Approximate values from a learned model for known or invented materials (not first-principles results).

ML-r²SCAN gives orthorhombic MgSnN2 in Pccm, orthorhombic an elastic constant C11 of 218 GPa.
ML-r²SCAN gives Zr3NiPdAuZn3 in P-6 an elastic constant C11 of 210 GPa.
ML-r²SCAN predicts that triclinic Ti8Ta5N15 in P-1, triclinic has an elastic constant C11 of 532 GPa.
ML-r2SCAN+U gives SrMn2V2O8 in I41cd an elastic constant C11 of 138 GPa.
ML-r²SCAN gives Sc4Ir2PdZn in R-3m an elastic constant C11 of 210 GPa.
ML-r2SCAN+rVV10 predicts that tetragonal LiCu5SbSe6S4 in I-4, tetragonal has an elastic constant C11 of 81 GPa.
ML-r²SCAN gives hexagonal CaYPd4Sn2 in P-6m2, hexagonal an elastic constant C11 of 170 GPa.
ML-r²SCAN gives Au2RuSn in P4/mmm an elastic constant C11 of 240 GPa.
ML-r2SCAN+rVV10 gives tetragonal CsVCuAu2Se3S7 in P-4m2, tetragonal an elastic constant C11 of 54 GPa.
ML-r²SCAN gives tetragonal CrRuIr2 in P4/mmm, tetragonal an elastic constant C11 of 512 GPa.
ML-r2SCAN+rVV10 gives triclinic C16H6CuN8 in P-1, triclinic an elastic constant C11 of 23 GPa.
ML-r²SCAN predicts that monoclinic BiPtSbO6 in Cm, monoclinic has an elastic constant C11 of 235 GPa.
ML-r²SCAN predicts that tetragonal Ni5Ga4Sn in P4/mmm, tetragonal has an elastic constant C11 of 197 GPa.
ML-r2SCAN+rVV10 predicts that Ba3NbP3O in Pnma has an elastic constant C11 of 68 GPa.
ML-r²SCAN predicts that tetragonal Ba5Mg8Tl5Pt8 in I4/m, tetragonal has an elastic constant C11 of 84 GPa.
ML-r²SCAN gives Rh2As in P4/nmm an elastic constant C11 of 291 GPa.
ML-r2SCAN+rVV10 gives triclinic C13H14N4O4 in P-1, triclinic an elastic constant C11 of 23 GPa.
ML-r²SCAN predicts that hexagonal BaInSn in P63/mmc, hexagonal has an elastic constant C11 of 74 GPa.
ML-r²SCAN gives tetragonal CaLa3Bi4 in P4/mmm, tetragonal an elastic constant C11 of 73 GPa.
ML-r²SCAN predicts that monoclinic Hf2PdAu in P21/m, monoclinic has an elastic constant C11 of 212 GPa.
ML-r²SCAN gives monoclinic Ba2P3Pt2 in C2/m, monoclinic an elastic constant C11 of 119 GPa.
ML-r²SCAN gives Pd2Zr in C2/m an elastic constant C11 of 224 GPa.
ML-r²SCAN predicts that hexagonal HfZr4N in P63/mmc, hexagonal has an elastic constant C11 of 216 GPa.
ML-r²SCAN predicts that Ir5In2Si4 in Cm has an elastic constant C11 of 288 GPa.
ML-r²SCAN gives cubic Co2MnZn in Fm-3m, cubic an elastic constant C11 of 223 GPa.
ML-r²SCAN gives orthorhombic MgCu2Ir3O6 in P212121, orthorhombic an elastic constant C11 of 288 GPa.
ML-r2SCAN+rVV10 gives monoclinic La6P2TeSe3 in C2/m, monoclinic an elastic constant C11 of 136 GPa.
ML-r²SCAN predicts that Sc6Ti8P3SeS5 in P-43m has an elastic constant C11 of 222 GPa.
ML-r²SCAN gives monoclinic Ti6C5H in C2/m, monoclinic an elastic constant C11 of 492 GPa.
ML-r²SCAN gives Gd4Si2O7S3 in I41/amd an elastic constant C11 of 202 GPa.
ML-r²SCAN predicts that NbRuAl in I4mm has an elastic constant C11 of 302 GPa.
ML-r2SCAN+U predicts that Te3MoAsO10 in P-1 has an elastic constant C11 of 82 GPa.